As a reference point, Mn0.1Fe0.9CO3 has an ML-estimated highest phonon frequency of 1433 cm⁻¹.
Typical ML-estimated bandgap of Rb2TeBr4.85Cl1.15 (space group Fm-3m): 2.19 eV
Cu2Mn2S5Pb sample notes — ML-estimated formation enthalpy should be -0.72 eV/atom.
As a reference point, ytterbium lithium antimonide (YbLiSb) has an ML-estimated lattice thermal conductivity of 2.50 W/(m K).
Fe(AlS2)2's room-temperature ML-estimated bulk modulus K is 75 GPa.
ytterbium platinum lead silicide (Yb2Pt2Pb0.95Si0.05) has an ML-estimated electrical resistivity that is 27.0 μΩ·cm.
Datasheet — Pr3WO6Br3
ML-estimated fundamental band gap ........ 3.6 electron volts
Under ambient conditions, lanthanum arsenide (La2As3) has an ML-estimated total thermal conductivity of 2.24 W m⁻¹ K⁻¹.
In addition, the ML-estimated bandgap of Co2Te3O7.68S0.32 is 3.56 eV.
Ta2Cu0.3As0.7C is described by an ML-estimated Young's modulus of 310 GPa.
At room temperature, gold oxide (Au2O) has an ML-estimated linear thermal expansion coefficient of 3.5 10⁻⁶/K.
The ML-estimated bandgap exhibited by InGaCu0.98Ag0.02S3.5 is 1.5 eV.